compound	symmetry	method	ε′(633 nm)
UNbC2	R-3m	ML-r2SCAN	2.4